Machine-learning estimates, not calculations

## 2H-AlN, nearest-neighbor pair of substitutional Sn on the Al sublattice and a Be atom occupying an Al site
ML-predicted HSE06 results
binding energy (positive if they attract) (between neutral defects): 4.39 eV

## bixbyite In2O3, Ca_In substitution next to an O atom at an interstitial site
surrogate HSE06 results
energy lowering upon pairing, Ca_In(-1) + O_i(+1) → Ca_In–O_i(0): 1.09 eV

## zinc-blende GaAs, Mn_Ga-V_As pair
ML-HSE06 results
defect-pair binding energy for Mn_Ga(-1) + v_As(0) → Mn_Ga–v_As(-1): 1 eV

## 3C-SiC (F-43m), complex of Cl replacing a C atom and a missing C atom
ML-estimated HSE06 results
binding energy (positive if they attract) (Fermi level at mid-gap): -0.03 eV